| formula | space group | system | method | diffusion barrier [eV] |
|---|---|---|---|---|
| CaGeTe3 | P2_12_12_1 | migration of the Ca vacancy, ion charge: 2, path: the easiest | ML-r²SCAN on a learned potential's paths | 0.8 |
| HoGaO2 | C222_1 | Ga diffusing interstitially, ion charge: 1, path: the easiest | ML-HSE06 on a learned potential's paths | 0.4 |
| RbKSiO3 | Ama2 | Rb migration by the interstitial mechanism, charge: 2, path: the easiest | ML-r²SCAN on a learned potential's paths | 0.3 |
| Na4FeO3 | Cc | migration of the O vacancy, path: the easiest | ML-r²SCAN+U on a learned potential's paths | 0.9 |
| SAl3 | Pm-3m | Al diffusing interstitially, path: the easiest | ML-r²SCAN on a learned potential's paths | 0.4 |
| Y2InTe4 | P3m1 | migration of the Te vacancy, path: the easiest | ML-r²SCAN on a learned potential's paths | 1.2 |
| TlHg5Br11 | P1 | migration of the Tl vacancy, ion charge: 1, path: the easiest | ML-r²SCAN+rVV10 on a learned potential's paths | 1.2 |
| Sb4Te3 | R-3m | migration of the Sb vacancy, path: the easiest | ML-r²SCAN+rVV10 on a learned potential's paths | 1.3 |
| BiCu2O2(PO4) | I4mm | migration of the Cu vacancy, ion charge: 2, path: the easiest | ML-HSE06 on a learned potential's paths | 1.3 |
| GaInP2 | I-42d | migration of the In vacancy, ion charge: 3, path: the easiest | ML-r²SCAN on a learned potential's paths | 1.7 |
| Ag2ZnRuO4 | P-1 | migration of the O vacancy, ion charge: -2, path: the easiest | ML-r²SCAN on a learned potential's paths | 1.2 |
| Li3SbS4 | I-42m | Li migration by the vacancy mechanism, charge: 1, path: the easiest | ML-r²SCAN on a learned potential's paths | 0.5 |
| Ni6HfO8 | Fm-3m | Ni diffusing interstitially, ion charge: 2, path: the easiest | ML-HSE06 on a learned potential's paths | 2.1 |
| Na2NpTeO7 | Ama2 | migration of the Te vacancy, ion charge: 2, path: the easiest | ML-HSE06 on a learned potential's paths | 2.3 |
| ZrGe (zirconium monogermanide) | Pnma | migration of the Ge vacancy, path: the easiest | ML-r²SCAN on a learned potential's paths | 0.7 |
| BaLaCuSe3 | Cmcm | Cu diffusing interstitially, ion charge: 1, path: the easiest | ML-r²SCAN+rVV10 on a learned potential's paths | 0.6 |
| BeSiP2 | I-42d | Be migration by the interstitial mechanism, charge: 2, path: the easiest | ML-HSE06 on a learned potential's paths | 0.5 |
| YWN3 | Iba2 | migration of the W vacancy, ion charge: 3, path: the easiest | ML-HSE06 on a learned potential's paths | 2.3 |
| ThCoBi | F-43m | Co migration by the interstitial mechanism, charge: 3, path: the easiest | ML-HSE06 on a learned potential's paths | 1.0 |
| Cd2OSe | I-42d | migration of the O vacancy, ion charge: -2, path: the easiest | ML-HSE06 on a learned potential's paths | 1.4 |
| LiPdAl2 | Fm-3m | migration of the Al vacancy, path: the easiest | ML-r²SCAN on a learned potential's paths | 1.0 |
| Fr2WO4 | I4/mmm | migration of the O vacancy, ion charge: -2, path: the easiest | ML-r²SCAN on a learned potential's paths | 0.7 |
| BaCd3Ti4O12 | I4mm | migration of the O vacancy, ion charge: -2, path: the easiest | ML-HSE06 on a learned potential's paths | 0.5 |
| Ba2SiO4 (barium orthosilicate) | Pbam | migration of the Ba vacancy, ion charge: 2, path: the easiest | ML-r²SCAN on a learned potential's paths | 0.7 |